Properties predicted by machine learning for materials that may not exist:

Ca2ZnS3 [Pnma], Zn migration by the interstitial mechanism, charge: 2, path: the easiest | ML-HSE06 on a learned potential's paths | migration energy 0.53 eV
Sr₃Ca₆Co₃Ag₂Pt₇ [P1, no. 1] | ML-r2SCAN meta-GGA | ωp 1.91 eV